Estimates, from a fitted model

# ML-estimated band gap energy [eV]
Sr₂P₂S₂O₁₁: 6.86
ErNaW₂O₈: 4.37
NiO₀.₈I₀.₂: 2.21
Zn2NBr0.7I0.3: 3.02
Ag₂CdGe₀.₉₂Zr₀.₀₈Te₄: 0.80
Rb₂NaBiCl₆: 3.19
Al₁.₄B₀.₆ZnSe₄: 3.31
Pb₀.₃₂Ge₀.₆₈Se: 0.89
MoS3: 1.55
AgIn₀.₉₈Sn₀.₀₂O₂: 2.76
Na₂.₈K₀.₂As (P6₃cm): 1.00
Ba₃Ho₂(PN₄)₄: 3.93
YIn(FeO₃)₂: 1.83
CdCu₂(PS₃)₂: 2.41
GeH₆SeO₈ (I4₁/amd): 5.33
Rb₂Ge₃(SbS₅)₂: 2.41
BaTeCr₁.₂W₀.₈O₉: 2.34
NH₄NiCl₃: 3.44
In₀.₆₄Ga₀.₃₆CuTe₂: 1.10
SrZn0.97Ba0.03CuS3: 2.10
Mn₀.₅₇Zn₀.₄₃GeN₂ (Pna2₁): 2.60
BaMgGeSe₄: 2.48
Ba3Ag6Ge5Se14: 1.57
Tl₂GeS₃: 2.09